These calculated values have been blurred a little, so none is exact.

The association energy (positive means attraction) for (Hf_Al–Mg_Al)^1+ formed from Hf_Al^1+ + Mg_Al^0 obtained with approximate HSE for hafnium on the aluminum site next to magnesium on the aluminum site in alpha-aluminum(III) oxide is about 0.24 eV.
Density functional theory with approximate r²SCAN puts the valence band offset of GaAs with respect to Ge for the interface of GaAs on Ge(110) at about -0.5 eV.
According to approximate HSE, the association energy (positive means attraction) for neutral defects for sulfur on a lattice site next to interstitial oxygen in elemental silicon (Si) equals about 0.8 eV.
Density functional theory with approximate r²SCAN puts the lowest total energy found for defects 4.7 Å apart minus that of the nearest pair in the +3 charge state for aluminum on the magnesium site next to an oxygen vacancy in magnesium monoxide (MgO) at about -0.07 eV.
Entry for zircon-type thorium silicate (100) deposited on cubic potassium bromide (110): approximate r²SCAN+rVV10 with HSE06 band edges conduction band offset of ThSiO4 with respect to KBr = about 1.1 eV.
For substitutional In on Ge or Si sites at the Si0.5Ge0.5/Si(111) interface (areal density 1.95 × 10¹⁴ cm⁻²) (remark: the alloy is an ordered stand-in), approximate HSE gives the E(impurity at interface) − E(impurity in bulk Si) as -0.2 eV.
Result for the In0.1875Ga0.8125As0.625P0.375–In0.375Ga0.625As0.75P0.25 heterointerface, strained to GaAs (001), approximate HSE06 with spin–orbit coupling level, conduction band offset of In0.375Ga0.625As0.75P0.25 with respect to In0.1875Ga0.8125As0.625P0.375: -0.24 eV.
Approximate HSE predicts the metastable (2-/3-) thermodynamic transition level above the valence band edge for hafnium on the germanium site next to a germanium vacancy in α-quartz germanium(IV) oxide (remark: Hf_Ge–v_Ge(-2) can rearrange into a lower defect) to be about 5.14 eV.
The table lists the approximate r²SCAN with HSE06 band edges Schottky barrier height for holes for a zirconium carbide/indium phosphide (001) Schottky contact (remark: this method failed a lab check: a barrier's change between two contacts on one III–V crystal; this method failed a lab check: a barrier's change between two nitrides or other such compounds on Si or Ge) as 1.2 eV.
Next is Sc on Mg's site next to Ti on Mg's site in MgO (Fm-3m), where approximate r²SCAN puts the association energy (positive means attraction) for (Sc_Mg–Ti_Mg)^1+ formed from Sc_Mg^1+ + Ti_Mg^0 at 0.4 eV.
The segregation energy per point defect for a (21-30) grain boundary in Ru, second form, with its tight atom taken out, according to approximate r²SCAN, is about -0.79 eV.
We consider orthorhombic magnesium tetraboride (100) deposited on rhombohedral Bi2Te2Se(0001), for which the approximate r²SCAN+rVV10 with HSE06 band edges conduction band offset of MgB4 with respect to Bi2Te2Se is about 2.5 eV.
For F on O's site next to a vacancy of O in cubic Y2O3 (Ia-3), approximate HSE gives the association energy (positive means attraction) for (F_O–V_O)^2- formed from F_O^1- + V_O^1- as -0.26 eV.
Modelling a substitutional Al impurity (Ge or Si site) at the Ge-on-Si(111) interface (areal density 1.95 × 10¹⁴ cm⁻²) with approximate r²SCAN, one finds that the partition energy ΔE_part (in Ge relative to in Si) is -0.72 eV.
The short answer is that the approximate HSE association energy (positive means attraction) for neutral defects for boron on the gallium site next to fluorine on the nitrogen site in gallium mononitride (GaN) is about 1.05 eV.
For nitrogen on the oxygen site next to yttrium on the hafnium site in hafnium(IV) silicate (HfSiO4) (I4_1/amd) (remark: N_O–Y_Hf(+4) may not be converged; the host may rearrange around N_O–Y_Hf(+1); the host may rearrange around N_O–Y_Hf(+4)), we find the approximate HSE (4+/1+) thermodynamic transition level below the conduction band edge to be 5.88 eV.
